Machine-learning estimates, not calculations

## film of Co2MnGa (110) (Fm-3m) on PbZrO3 (100) (Pbam)
estimated r²SCAN+rVV10 results
remark: this method failed a lab check: work of separation
work per unit area to separate the interface into two free surfaces: 1.26 J/m^2

## film of Al (100) (Fm-3m) on Pb2OClF (010) (Cmme)
estimated r²SCAN+rVV10 results
remark: this method failed a lab check: work of separation
work per unit area to separate the interface into two free surfaces: 0.44 J/m^2

## film of Ti2InN (0001) (P63/mmc) on Mo5Si3 (101) (I4/mcm)
estimated r²SCAN+rVV10 results
work per unit area to separate the interface into two free surfaces: 4.44 J/m^2

## Pm-3m LaSn3(110) on P213 OsSi(110)
estimated r²SCAN+rVV10 results
remark: this method failed a lab check: work of separation
work per unit area to separate the interface into two free surfaces: 2.72 J/m^2

## Fm-3m K2S(111) on Pnma PbBr2(001)
estimated r²SCAN+rVV10 results
work per unit area to separate the interface into two free surfaces: 0.45 J/m^2

## film of Ti3SiC2 (0001) (P63/mmc) on ZnO (0001)B (P63mc)
estimated r²SCAN+rVV10 results
remark: this method failed a lab check: work of separation
work per unit area to separate the interface into two free surfaces: 4.39 J/m^2

## film of PdHg (111) (P4/mmm) on Ir2P (100) (Fm-3m)
estimated r²SCAN+rVV10 results
work per unit area to separate the interface into two free surfaces: 3.1 J/m^2

## Fm-3m TiN(100) on I4/mcm Ba3TiS5(001)
estimated r²SCAN+rVV10 results
remark: this method failed a lab check: work of separation
work per unit area to separate the interface into two free surfaces: 0.72 J/m^2

## film of Li (100) (Im-3m) on NbRuSb (110) (F-43m)
estimated r²SCAN+rVV10 results
remark: this method failed a lab check: work of separation
work per unit area to separate the interface into two free surfaces: 1.97 J/m^2

## AgMg (110)–rutile-type RuO2 (100) interface
estimated r²SCAN+rVV10 results
remark: this method has passed no lab check, and failed one on pairs that react
reversible work per unit area to separate the interface into two free surfaces: 2.55 J/m^2

## film of Pb (111) (Fm-3m) on MoSi2 (110) (I4/mmm)
estimated r²SCAN+rVV10 results
work per unit area to separate the interface into two free surfaces: 1.56 J/m^2

## film of NaF (100) (Fm-3m) on InGaP2 (112) (P-4m2) [zincblende (110)]
estimated r²SCAN+rVV10 results
work per unit area to separate the interface into two free surfaces: 0.32 J/m^2

## film of NbGa3 (101) (I4/mmm) on Ag2O (100) (Pn-3m)
estimated r²SCAN+rVV10 results
remark: this method failed a lab check: work of separation
work per unit area to separate the interface into two free surfaces: 3.4 J/m^2

## Ce(111) on SiC(10−10) (4H structure)
estimated r²SCAN+rVV10 results
remark: this method failed its lab check
reversible work per unit area to separate the interface into two free surfaces: 3.58 J/m^2

## film of CuAu (101) (P4/mmm) on K2PdCl4 (201) (P4/mmm)
estimated r²SCAN+rVV10 results
remark: this method failed a lab check: work of separation
work per unit area to separate the interface into two free surfaces: 0.48 J/m^2

## film of Pt3Si (11-1) (C2/m) on Al (111) (Fm-3m)
estimated r²SCAN+rVV10 results
work per unit area to separate the interface into two free surfaces: 3.74 J/m^2

## I4/mcm Ta2B(211) on R-3m KSmS2(10-14)
estimated r²SCAN+rVV10 results
remark: this method failed a lab check: work of separation
work per unit area to separate the interface into two free surfaces: 1.65 J/m^2

## Fm-3m TbTe(100) on Fm-3m ZrC(100)
estimated r²SCAN+rVV10 results
work per unit area to separate the interface into two free surfaces: 1.04 J/m^2

## P42/mnm RuO2(101) on P4/mmm FePt(001)
estimated r²SCAN+rVV10 results
work per unit area to separate the interface into two free surfaces: 3.61 J/m^2

## film of ThGe (100) (Fm-3m) on CaMg2N2 (10-11) (P-3m1)
estimated r²SCAN+rVV10 results
remark: this method failed a lab check: work of separation
work per unit area to separate the interface into two free surfaces: 0.83 J/m^2

## film of KAgO (110) (I4/mmm) on GdTaO4 (010) (P2/c)
estimated r²SCAN+rVV10 results
work per unit area to separate the interface into two free surfaces: 0.52 J/m^2

## film of Ir (111) (Fm-3m) on Mo (110) (Im-3m)
estimated r²SCAN+rVV10 results
work per unit area to separate the interface into two free surfaces: 6.12 J/m^2

## film of BaPbO3 (110) (Imma) on LiRhO2 (0001) (R-3m)
estimated r²SCAN+rVV10 results
work per unit area to separate the interface into two free surfaces: 1.07 J/m^2

## film of Cu6Sn5 (100) (C2/c) on RbTmO2 (10-14) (R-3m)
estimated r²SCAN+rVV10 results
remark: this method failed a lab check: work of separation
work per unit area to separate the interface into two free surfaces: 0.92 J/m^2